Machine-learning estimates, not calculations

At the ML-r²SCAN+rVV10 level, Rh (100) (Fm-3m) on a BaAu2P4 (001) (Fddd) substrate (remark: this method failed a lab check: work of separation) shows a work of separation of 4.11 J/m². According to ML-r²SCAN+rVV10, NiSi2 (110) (Fm-3m) on a BN (110) (F-43m) substrate (remark: this method failed a lab check: work of separation) has a work of separation of 0.96 J/m². According to ML-r²SCAN+rVV10, a K (110)/cubic perovskite-structured SrVO3 (110) stack (remark: this method has passed no lab check, and failed one on pairs that react) has a work of separation of 0.83 J/m². At the ML-r²SCAN+rVV10 level, AlInN2 (100) (Pmc2_1) [wurtzite (11-20)] on a ZrO2 (100) (P4_2/nmc) substrate shows a work of separation of 1.93 J/m². At the ML-r²SCAN+rVV10 level, Pbam Y4C5(010) on Pm-3m HoHg(110) shows a work of separation of 2.39 J/m². According to ML-r²SCAN+rVV10, Cu3NbSe4 (100) (P-43m) on a PbTiO3 (100) (Pm-3m) substrate has a work of separation of 0.96 J/m². According to ML-r²SCAN+rVV10, PrMg (100) (Pm-3m) on a HfW2 (100) (Fd-3m) substrate has a work of separation of 3.57 J/m². At the ML-r²SCAN+rVV10 level, BaMoO3 (100) (Pm-3m) on a CaS (100) (Fm-3m) substrate (remark: this method failed a lab check: work of separation) shows a work of separation of 1.91 J/m². According to ML-r²SCAN+rVV10, NiAl (111) (Pm-3m) on a CdBr2 (0001) (P6_3mc) [4H polytype] substrate (remark: this method failed a lab check: work of separation) has a work of separation of 0.76 J/m². At the ML-r²SCAN+rVV10 level, CsBr (110) (Pm-3m) on a BN (110) (F-43m) substrate shows a work of separation of 0.28 J/m². At the ML-r²SCAN+rVV10 level, a Rh (001)/ZrO2 (001) (tetragonal zirconia type) stack (remark: this method failed a lab check: a work of adhesion's change between two substrates) shows a work of separation of 1.77 J/m². At the ML-r²SCAN+rVV10 level, NbGa3 (101) (I4/mmm) on a Bi2Ru2O7 (111) (Fd-3m) substrate shows a work of separation of 2.33 J/m².